Predictions of a model fitted to DFT (not calculations).

Formula	Symmetry	Functional	Work function [eV]
tetragonal MgTi4Mn2(101)	I4/mmm, #139	ML-r²SCAN	3.6
orthorhombic Pd4Te(100)	Fdd2, #43	ML-r²SCAN	4.8
orthorhombic Co2Pd(112)	Immm, #71	ML-r²SCAN	4.8
hexagonal Ta4GeP3(10-10)	P63/mmc, #194	ML-GGA-PBEsol	4.5